Machine-learning estimates, not calculations

Task: estimate the ML-r2SCAN+rVV10 result for Cmcm ScGe2(010) on Pnma BaI2(001) (remark: this method failed a lab check: work of separation).
Answer: work of separation (WoS) 0.56 J/m2

Task: estimate the ML-r2SCAN+rVV10 result for Na(110) on top of LaInO3(001) (orthorhombic perovskite type) (remark: this method failed a lab check: a work of adhesion's change between two substrates).
Answer: interfacial cleavage energy 1.16 J/m2

Q: What does ML-r2SCAN+rVV10 give for P63/mmc Ru(0001) on C2/m Nb2Se(100)?
A: The work of separation (WoS) is 3.33 J/m2.

Q: What does ML-r2SCAN+rVV10 give for Ta(110) on top of YF3(010) (β-YF3 type) (remark: this method failed a lab check: a work of adhesion's change between two substrates)?
A: The interfacial cleavage energy is 0.74 J/m2.

Q: What does ML-r2SCAN+rVV10 give for trigonal GeO2(10-11) with a face-centered cubic Pd(111) overlayer (remark: this method failed a lab check: work of separation)?
A: The work of separation (WoS) is 2.13 J/m2.

Task: estimate the ML-r2SCAN+rVV10 result for Au(111) on top of YB2(10−11) (aluminium diboride type) (remark: this method has passed no lab check, and failed one on pairs that react).
Answer: interfacial cleavage energy 2.62 J/m2

Task: estimate the ML-r2SCAN+rVV10 result for Pnma BaCO3(100) on P-4m2 Si3Ge(210) [diamond structure (310)].
Answer: work of separation (WoS) 0.84 J/m2

Task: estimate the ML-r2SCAN+rVV10 result for Al(001) on top of Na2O(111) (antifluorite type) (remark: this method failed a lab check: a work of adhesion's change between two substrates).
Answer: interfacial cleavage energy 0.43 J/m2

Task: estimate the ML-r2SCAN+rVV10 result for tetragonal V3B2(100) with a pyrite-type PdSb2(100) overlayer.
Answer: work of separation (WoS) 3.01 J/m2

Task: estimate the ML-r2SCAN+rVV10 result for I4/mcm Ta2Si(211) on Cmcm HfTe5(010).
Answer: work of separation (WoS) 1.22 J/m2

Q: What does ML-r2SCAN+rVV10 give for MoSi2-type OsAl2(001) with a rhombohedral AlF3(01-12) overlayer?
A: The work of separation (WoS) is 0.68 J/m2.

Q: What does ML-r2SCAN+rVV10 give for cubic SrZrO3(100) with a cubic BN(100) overlayer?
A: The work of separation (WoS) is 2.85 J/m2.

Task: estimate the ML-r2SCAN+rVV10 result for cubic CaS(100) with a scheelite-type SrZnF4(001) overlayer.
Answer: work of separation (WoS) 1.08 J/m2

Task: estimate the ML-r2SCAN+rVV10 result for B2 TmTl(111) with a fluorite-type PtIn2(111) overlayer.
Answer: work of separation (WoS) 2.03 J/m2

Task: estimate the ML-r2SCAN+rVV10 result for hexagonal MnTe(10-10) with a bct In(001) overlayer (remark: this method failed a lab check: work of separation).
Answer: work of separation (WoS) 0.54 J/m2

Task: estimate the ML-r2SCAN+rVV10 result for Ce(111) on Ti-ended PbTiO3(100) (tetragonal perovskite structure) (remark: this method failed a lab check: a work of adhesion's change between two substrates).
Answer: interfacial cleavage energy 2.44 J/m2